Surrogate-model predictions for materials that may not exist (not calculations):

Mg5Au4Se (space group P4/mmm)
functional: ML-r²SCAN
absorption cross section per unit volume of a small sphere in water from 400 to 700 nm: 14 μm²/μm³

Sr$_{3}$Ir$_{2}$Zn$_{4}$ (space group No. 12)
functional: ML-r²SCAN
absorption cross section per unit volume of a small sphere in water from 400 to 700 nm: 20 μm²/μm³

Mo3Zn (space group Pm-3n)
functional: ML-r²SCAN
absorption cross section per unit volume of a small sphere in water from 400 to 700 nm: 9.0 μm²/μm³

GaZr$_{2}$Rh (space group No. 123)
functional: ML-r²SCAN
absorption cross section per unit volume of a small sphere in water from 400 to 700 nm: 15 μm²/μm³

Nb$_{2}$Mn$_{2}$C$_{3}$ (space group No. 74)
functional: ML-r²SCAN
absorption cross section per unit volume of a small sphere in water from 400 to 700 nm: 13 μm²/μm³

TaNbN (space group P4/nmm)
functional: ML-r²SCAN
absorption cross section per unit volume of a small sphere in water from 400 to 700 nm: 17 μm²/μm³

MoMnAu14 (space group P4/mmm)
functional: ML-r²SCAN
absorption cross section per unit volume of a small sphere in water from 400 to 700 nm: 21 μm²/μm³

Sr2PtSi3 (space group Fmmm)
functional: ML-r²SCAN
absorption cross section per unit volume of a small sphere in water from 400 to 700 nm: 15 μm²/μm³

Mg$_{14}$MnCu (space group No. 187)
functional: ML-r²SCAN
absorption cross section per unit volume of a small sphere in water from 400 to 700 nm: 7.3 μm²/μm³

Co$_{3}$AuAl$_{2}$ (space group No. 10)
functional: ML-r²SCAN
absorption cross section per unit volume of a small sphere in water from 400 to 700 nm: 17 μm²/μm³

Ta4Mn5Al (space group P4/mmm)
functional: ML-r²SCAN
absorption cross section per unit volume of a small sphere in water from 400 to 700 nm: 9 μm²/μm³

SnLa8Co4 (space group I4/m)
functional: ML-r²SCAN
absorption cross section per unit volume of a small sphere in water from 400 to 700 nm: 14 μm²/μm³

Hf4SiBa2Se (space group P-6m2)
functional: ML-r²SCAN
absorption cross section per unit volume of a small sphere in water from 400 to 700 nm: 18 μm²/μm³

Mg4RhPt3 (space group P4/mmm)
functional: ML-r²SCAN
absorption cross section per unit volume of a small sphere in water from 400 to 700 nm: 21 μm²/μm³

HfZrRhZn (space group No. 99)
functional: ML-r²SCAN
absorption cross section per unit volume of a small sphere in water from 400 to 700 nm: 17 μm²/μm³

MgHfLa2 (space group C2)
functional: ML-r²SCAN
absorption cross section per unit volume of a small sphere in water from 400 to 700 nm: 15 μm²/μm³

BaMgGe$_{2}$ (space group No. 62)
functional: ML-r²SCAN
absorption cross section per unit volume of a small sphere in water from 400 to 700 nm: 10 μm²/μm³

Ba$_{2}$IrO$_{4}$ (space group No. 139)
functional: ML-r²SCAN
absorption cross section per unit volume of a small sphere in water from 400 to 700 nm: 5.6 μm²/μm³

Ti2WP2 (space group P4/mbm)
functional: ML-r²SCAN
absorption cross section per unit volume of a small sphere in water from 400 to 700 nm: 16 μm²/μm³

Rh$_{2}$Ir (space group No. 164)
functional: ML-r²SCAN
absorption cross section per unit volume of a small sphere in water from 400 to 700 nm: 6.1 μm²/μm³

Ce$_{5}$Al$_{2}$Ga$_{2}$Ge$_{2}$ (space group No. 123)
functional: ML-r²SCAN
absorption cross section per unit volume of a small sphere in water from 400 to 700 nm: 16 μm²/μm³

Ti$_{2}$Cr$_{4}$Ge$_{5}$ (space group No. 72)
functional: ML-r²SCAN
absorption cross section per unit volume of a small sphere in water from 400 to 700 nm: 11 μm²/μm³

Ba$_{3}$Eu$_{4}$ZnBi$_{8}$ (space group No. 26)
functional: ML-r2SCAN+rVV10
absorption cross section per unit volume of a small sphere in water from 400 to 700 nm: 13 μm²/μm³

BaRuSb (space group Cmce)
functional: ML-r²SCAN
absorption cross section per unit volume of a small sphere in water from 400 to 700 nm: 19 μm²/μm³

BaPt$_{4}$Pb$_{4}$ (space group No. 87)
functional: ML-r²SCAN
absorption cross section per unit volume of a small sphere in water from 400 to 700 nm: 16 μm²/μm³

La4GeTeS2 (space group P2/m)
functional: ML-r2SCAN+rVV10
absorption cross section per unit volume of a small sphere in water from 400 to 700 nm: 16 μm²/μm³

Y$_{2}$Au$_{2}$Zn$_{15}$ (space group No. 166)
functional: ML-r²SCAN
absorption cross section per unit volume of a small sphere in water from 400 to 700 nm: 13 μm²/μm³

Sr$_{2}$AgGa$_{4}$Si$_{3}$ (space group No. 115)
functional: ML-r²SCAN
absorption cross section per unit volume of a small sphere in water from 400 to 700 nm: 13 μm²/μm³

Cu$_{2}$RhSiSe$_{4}$ (space group No. 121)
functional: ML-r2SCAN+rVV10
absorption cross section per unit volume of a small sphere in water from 400 to 700 nm: 15 μm²/μm³

Sc$_{2}$SnAl$_{2}$ (space group No. 127)
functional: ML-r²SCAN
absorption cross section per unit volume of a small sphere in water from 400 to 700 nm: 14 μm²/μm³

La2Au5C3 (space group P4/mbm)
functional: ML-r²SCAN
absorption cross section per unit volume of a small sphere in water from 400 to 700 nm: 20 μm²/μm³

CaLa2In6 (space group P6/mmm)
functional: ML-r²SCAN
absorption cross section per unit volume of a small sphere in water from 400 to 700 nm: 16 μm²/μm³